Rough figures, taken from calculations and perturbed at random

[approximate HSE06] HfO2 (Pca21), aluminum substituting for hafnium next to a titanium atom occupying a hafnium site (remark: the host may rearrange around Al_Hf–Ti_Hf(+1)): ε(+1/0) − E_V = 0.6 eV
[approximate HSE06] α-Al2O3 (R-3c), complex of a Ca_Al substitution and a Ti atom occupying an Al site: +1/0 level, VBM-referenced = 0.87 eV
[approximate HSE06] α-quartz SiO2, Ge on Si's site next to Ge on Si's site (remark: Ge_Si–Ge_Si(-2) has rearranged away from the named sites; some electrons of Ge_Si–Ge_Si(-2) may be the host's own; the host may rearrange around Ge_Si–Ge_Si(-2)): transition level above valence band (0/-2) = 7.21 eV